These calculated values have been blurred a little, so none is exact.

Based on approximate r2SCAN+rVV10 with HSE06 band edges, the conduction band offset (Cu2CdSnTe4 relative to BaH2) for tetragonal Cu2CdSnTe4 (101) on an orthorhombic barium hydride (100) substrate is estimated at -1.91 eV.
According to approximate HSE06, the highest saddle-point energy for solute jumps for vacancy-mediated Ti diffusion on the In sublattice in indium oxide (#206, bixbyite, 2- charge state) (remark: The lowest form's or the saddle's largest moves, in the smaller cell and then in HSE06, add up to over 0.8 Å, so HSE06's value is less sure) equals 2.44 eV.
Here the W_sep for cubic ruthenium aluminide (110) on a tetragonal cadmium tin phosphide (110) substrate (remark: this method failed a lab check: work of separation) is given by approximate r2SCAN+rVV10 as 2.79 J/m2.
Within approximate r2SCAN+rVV10 with HSE06 band edges, the φBn for the cubic tantalum (110)/orthorhombic BaCu4S3 (021) interface (remark: this method failed a lab check: a barrier's change between two metals on one substrate) comes to 0.4 eV.
Result for Sn in place of Ge or Si at the interface of Ge on Si0.25Ge0.75(001) (1.59×10¹⁴ per cm²) (remark: the alloy is an ordered stand-in), approximate r2SCAN level, segregation energy from bulk Ge: about 0.0 eV.
Entry for Si-site Ga at the junction of amorphous Ti0.50(Si,Ge)0.50 with Si0.5Ge0.5 (wide sample no. 6, plane 2, site no. 3, local environment: 2 Ge, 2 Si): approximate HSE06 + SOC segregation energy ΔE_seg vs. bulk = about -0.44 eV.
For the grain boundary segregation free energy for Al with P in solid solution (800 K), the approximate r2SCAN value is about -0.40 eV.
For vacancy-mediated Sn diffusion on the Ni sublattice in nickel (#225, fcc), the highest saddle-point energy for solute jumps expected from approximate r2SCAN is 0.78 eV.
